Surrogate-model predictions

[ML-r²SCAN+rVV10] Fm-3m NiSi2(110) on Pm-3m NbIr3(100): work of separation (WoS) = 4.6 J m⁻²